Learned estimates of DFT results for known or invented materials.

Calculations on a vacant Sn site (Vac_Sn) in chalcopyrite MgSnSb2 (Δμ at the growth limit of lowest defect ΔHf) with ML-r²SCAN+rVV10 with HSE06 band edges (remark: further charges may be stable) yield a defect formation energy at mid-gap of 1.62 eV.
Calculations on a Sr-for-Cs substitution (Sr_Cs) in CsKNaBP2 [P4/nmm] with ML-HSE06 hybrid DFT (remark: further charges may be stable) yield an ε(1+/0) − Ev of 2.19 eV.
With ML-r2SCAN meta-GGA, we obtain for CaPd4SbP2 [P4/mmm] a ħω_p of 4.67 eV.
Calculations on Ba0.5Sr0.5HfO3/Sr0.5Pb0.5Hf0.5Ti0.5O3 on Sr0.5Ca0.5HfO3(001) with an ML model of a dielectric-dependent hybrid + spin-orbit coupling (remark: this method failed a lab check) yield a ΔEc (second layer relative to the first layer) of -1.26 eV.
Calculations on Zr0.77Sn0.14Ta0.09O2.045 glass with ML-r²SCAN+rVV10 (remark: a learned potential made the glass) yield a Young's modulus of 134 GPa.
With ML-r²SCAN+rVV10 with HSE06 band edges, we obtain for P63/mmc Zr2InN(0001) on Fm-3m CdF2(111) (remark: this method failed a lab check) a Schottky barrier to the conduction band of 0.18 eV.
Calculations on a N-for-O substitution (N_O) in LaYGa2O6 [P31m] with an ML model of the study of a defect (r²SCAN, against HSE06's band edges) (remark: further charges may be stable) yield a defect formation energy at mid-gap under the most favorable growth conditions of 2.15 eV.
Calculations on Ce2O(VO4)2 [Cmce] with ML-r2SCAN meta-GGA yield an effective hole mass of 3.9 m₀.
With ML-r²SCAN+rVV10 with HSE06 band edges, we obtain for Zn on Mg's site in Mg2ZnTe3 [Cc] (in the growth that favours it most) (remark: further charges may be stable) a defect formation energy at mid-gap of 0.02 eV.
With ML-HSE06 hybrid DFT, we obtain for Ba3Sr3Mg2Nb4O18 [R3m] an ε_inf of 4.20.
With ML-r2SCAN meta-GGA, we obtain for an isolated Si solute atom in Sc [P63/mmc] an enthalpy of solution from the pure element of -1.39 eV.
Calculations on amorphous Co64Nb22P14 with ML-r2SCAN meta-GGA (remark: a learned potential made the glass; the modulus is about 15% above a fully relaxed glass's) yield a Young's modulus of 172 GPa.
With ML-r²SCAN+rVV10, we obtain for ruthenium(10-10) [P63/mmc] grown on platinum silicide (101) [Pnma] (remark: this method failed a lab check) a work of separation W_sep of 4.17 J m-2.
With ML-r²SCAN+rVV10 with HSE06 band edges, we obtain for a film of Cu2ZnSiTe4(001) [I-42m] on lead titanate (100) [Pm-3m] a ΔEv (film relative to the substrate) of 1.69 eV.
Calculations on BaMnOS [Cmcm] with ML-HSE06 hybrid DFT yield an ε_inf of 4.65.
With ML-r2SCAN meta-GGA, we obtain for a purple plague/Ga2AsSb(110) Schottky contact a specific interfacial energy of 0.74 J m-2.
With ML-r2SCAN meta-GGA, we obtain for Ga4Ir3 [C2/m] a compression modulus of 170 GPa.
With ML-r2SCAN meta-GGA, we obtain for Cs2InBrF8 [Immm] an effective hole mass of 19.2 m₀.
With ML-r²SCAN and HSE06, we obtain for Ca3MgAl4I4O24 [P21] an ε_inf of 3.23.
With ML-r²SCAN+rVV10, we obtain for bilayer TiOBr2 (remark: this method failed a lab check) an ideal work of separation of 0.213 J m-2.
Calculations on RuNiGe [Pbca] with ML-PBEsol + spin-orbit coupling yield a room-temperature resistivity of 65 μΩ-cm.
With ML-DFT (PBEsol), we obtain for Ni8CuMg2Sn12P [F-43m] a formation energy of -0.23 eV/atom.
Calculations on BaRuTaO6 [P-1] with ML-r2SCAN meta-GGA (remark: without LO-TO splitting) yield a highest-frequency Γ mode without LO–TO splitting of 782 cm^-1.
Calculations on Pb0.59La0.26Hf0.15O1.28 glass with ML-r²SCAN+rVV10 (remark: a learned potential made the glass) yield a ρ of 7.83 g/cm3.
Calculations on antisite Mg on the Nb sublattice (Mg_Nb) in PtMg2Nb2O9 [Cmc21] (Δμ at the growth limit of lowest defect ΔHf) with ML-r²SCAN with HSE06 band edges (remark: further charges may be stable) yield a defect formation energy at mid-gap of 1.34 eV.
With an ML model of the study of a defect (r²SCAN, against HSE06's band edges), we obtain for interstitial H (H_i) in Cs2FeO4 [Pnma] (remark: further charges may be stable) a defect formation energy at mid-gap under the most favorable growth conditions of 0.37 eV.
With ML-HSE06 + spin-orbit coupling, we obtain for a MgS1−xSex (x = 0.4375)/Zn0.3125Cd0.6875S0.75Se0.25 heterostructure (substrate: GaAs(001)) (remark: this method failed a lab check) a ΔEv (first layer relative to the second layer) of -0.67 eV.
With ML-r2SCAN meta-GGA, we obtain for Ba3Gd2O5Br2 [R-3c] a formation energy of -3.15 eV/atom.
Calculations on a titanium nitride (001)/zinc gallate (001) stack with ML-r²SCAN+rVV10 (remark: this method failed a lab check) yield a work of separation W_sep of 1.87 J m-2.
Calculations on a V2NiPd8(100) slab [C2/m] with ML-r2SCAN meta-GGA yield an E_vac − EF of 4.62 eV.
Calculations on a ZrAu4(231) slab [I4/m] with ML-r2SCAN meta-GGA yield a γ_surf of 1.30 J m-2.
Calculations on MgS0.375Te0.625/Al0.8125Ga0.1875As0.4375Sb0.5625 on MgS0.0625Te0.9375(001) with ML-HSE06 + spin-orbit coupling (remark: this method failed a lab check) yield a ΔEv (first layer relative to the second layer) of -1.23 eV.